Values estimated by a neural network for possibly hypothetical materials

Within an ML model of a dielectric-dependent hybrid+SOC, the β-Al0.5In0.25Ga1.25O3/β-Al1.5Ga0.5O3 interface, (010) orientation, at the in-plane lattice constant of β-Ga2O3 (remark: this method failed a lab check) is found to have a conduction-band offset (second layer minus the first layer) of 1.24 eV.
a (221)-oriented perovskite-type LuRh3B surface was studied in ML-r²SCAN+rVV10, where its E_surf equals 2.72 J/m².